Values estimated by a neural network for materials that may not exist (not first-principles results).

When Ta7FeCoHg2C2 (space group P4/mcc) is calculated with ML-r2SCAN, the total solar absorptance of an opaque surface is 43.6 %. We ran ML-r2SCAN+U and HSE06 on Sr<sub>3</sub>GaTaO<sub>7</sub> (space group I4mm) and found that its maximum clamped-film piezoelectric constant e<sub>31</sub>,f is 0.94 C m⁻². When Zn<sub>20</sub>Fe<sub>2</sub>Rh<sub>3</sub> (space group P3<sub>1</sub>21) is calculated with ML-r2SCAN, the reflectance at 550 nm is 59.1 %. When Dy<sub>2</sub>Zn<sub>2</sub>HfO<sub>7</sub> (space group P-42<sub>1</sub>m) is calculated with ML-r2SCAN shifted to the HSE06 gap, the Abbe coefficient is 42.0. When MoLa<sub>2</sub>RuO<sub>6</sub> (space group P2<sub>1</sub>/c) (300 K) is calculated with ML-r2SCAN, the c-axis phonon thermal conductivity k<sub>ph</sub> is 5.2 W/mK. We ran ML-r2SCAN on CoPdZn<sub>2</sub> (space group I4/mmm) and found that its density of states at the Fermi energy is 0.277 per eV per atom. We ran ML-r2SCAN on BaMgCuGa<sub>2</sub> (space group Imm2) and found that its elastic stiffness constant C<sub>33</sub> is 76 GPa. When WBa9Sn2 (space group P4/mmm) is calculated with ML-r2SCAN, the minimum unscreened plasma frequency is 1.05 eV.